Source of all values: a machine-learned model estimating the named method's output, not calculations or measurements. Some random noise has been added.

The ML-DFT-HSE06 functional places the complex binding energy for neutral pair from neutral constituents (isolated defects minus complex) for a defect pair of the Mn interstitial and the S interstitial (Mn_i–S_i) in diamond-cubic Ge at about 1.6 eV.
The ML-DFT-HSE06 data give the binding energy (energy released when two neutral defects form a neutral pair) for a pair of adjacent defects in ML MoS2 comprising a single Cr adatom and one F atom adsorbed on the sheet as 4.3 eV.
Note that the ML-DFT-r2SCAN energy of segregation (dopant at the optimal interface site minus dopant in the semiconductor) for the B-on-Si substitution in the interfacial region of Yb/Si(111) (remark: an idealized interface) is -0.95 eV.
Result for the W(110)/Si-terminated Ti3SiC2(0001) interface with 8.6 Cl atoms per square nanometre (remark: this method has passed no lab check, and failed one on pairs that react), ML-r²SCAN+rVV10 level, relaxed separation work (lower of the values for leaving the impurity on the film or on the substrate): 0.5 J/m².
Checked the ML-DFT-HSE06 binding energy Eb (energy cost of separating the pair) for neutral defects for a defect pair of aluminum replacing yttrium and vanadium at an interstitial site in cubic yttria and got 1.9 eV.
For a system consisting of one S atom in place of a host Si atom at the interface of Si(111) with an overlayer of TiN (remark: an idealized interface), the ML-DFT-r2SCAN energy of segregation (dopant at the optimal interface site minus dopant in the semiconductor) is -3.03 eV.
The short answer is that the ML-DFT-r2SCAN best-site segregation energy for the Ti_i defect at the plane of contact between Fe3Si (D03) and Si(111) (remark: an idealized interface) is -3.9 eV.
Here the relaxed film-substrate work of separation for the TiN(001)-on-VB(111) interface carrying 8.6 atoms of O per square nanometre (remark: not checked against measurements) is given by ML-DFT-r2SCAN as 0.70 J/m².
With exchange and correlation described by ML-DFT-r2SCAN, the relaxed work of separation (impurity left on the energetically preferred surface) for an overlayer of Pt3Sn(111) on O-terminated PdCoO2(0001) with B at 12.3 atoms per nm² at the buried interface (remark: not checked against measurements) is 2.4 J/m².
Modelling the Tl(0001)-on-rock salt-type TaN(110) interface carrying N at 1.38 monolayer coverage (remark: not checked against measurements) with ML-DFT-r2SCAN, one finds that the relaxed separation energy per unit area is 0.1 J/m².
The value we adopt for the ML-DFT-HSE06 pairing energy (positive if bound) for neutral pair from neutral constituents of B at the Ti position paired with vanadium at an interstitial site in rutile (titanium dioxide) is about 4.7 eV.
